Neural-network predictions for real and hypothetical materials (not calculations)

When a dilute Sn dopant in body-centered cubic tungsten is calculated with ML-r2SCAN, the impurity solution energy relative to its pure element is 1.84 eV. When an Al0.375Ga0.625P/GaP heterostructure grown on GaAs(001) is calculated with ML-HSE06+SOC (remark: this method failed a lab check), the conduction band offset E_c(GaP) − E_c(Al0.375Ga0.625P) is 0.07 eV. We ran ML-HSE06+SOC on a Mg0.125Zn0.875O/Al0.875Ga0.125N heterostructure grown on Al0.5625Ga0.4375N(10−10) (remark: this method failed a lab check) and found that its conduction band offset E_c(Al0.875Ga0.125N) − E_c(Mg0.125Zn0.875O) is 1.27 eV. We ran ML-r²SCAN+rVV10 with HSE06 band edges on La on the Ca site in Ca6Bi2AsP (No. 14) (Δμ at the growth limit of lowest defect ΔH_f) (remark: further charges may be stable) and found that its E_form (E_F at midgap) is 0.51 eV. We ran ML-r2SCAN on Tl3AlP4 (No. 215) and found that its ε_∞ (r2SCAN) is 13.0. When the (100) face of MgCdIn4Se4S4 (No. 82) is calculated with an ML model of the study of adsorption in HSE06+D4 (starting from r²SCAN's structures), the HSE06-D4 E_ad of N is 1.83 eV. We ran ML-r2SCAN on the crystalline Ni3Hf/amorphous HfO2 interface (remark: a learned potential made the glass; this method failed a lab check) and found that its effective work function is 3.93 eV. When Cr3B2 (P4/mbm) is calculated with ML-r2SCAN, the heat of formation is -0.29 eV/atom. We ran ML-r²SCAN+rVV10 on ScN (110) (F-43m) with a LaRh (010) overlayer (remark: this method failed a lab check) and found that its W_sep is 1.54 J m⁻². We ran ML-r²SCAN+rVV10 with HSE06 band edges on AlInP2 (100) [zincblende (110)] covered by NaO (10-10) and found that its valence band offset E_v(NaO) − E_v(AlInP2) is -1.32 eV. We ran ML-r2SCAN on the (101) surface of ScMnCo2Au2 (P21/m) and found that its surface energy per unit area is 1.46 J m⁻². We ran an ML model of the study of adsorption in HSE06 (starting from r²SCAN's structures) on the (001) face of Li6Sn3Ge2Pd2 (No. 119) and found that its energy of adsorption of CO from the Heyd–Scuseria–Ernzerhof (HSE06) functional is -0.51 eV. When Hf4MgGe3 (No. 160) is calculated with ML-r2SCAN, the K_0 is 119 GPa. We ran ML-r2SCAN on the (011) surface of Ga2Te5 (C2/c) and found that its E_vac − E_VBM is 5.20 eV. We ran ML-r2SCAN on Al2In2Rh2S9 (No. 165) (temperature: 300) and found that its lattice contribution to the thermal conductivity at 300 K (directional average, single isotope per element, r2SCAN + BTE) is 6.2 W/mK. When the PtRe/amorphous HfO2 interface is calculated with ML-r2SCAN (remark: a learned potential made the glass), the W_sep (unrelaxed) is 1.94 J m⁻².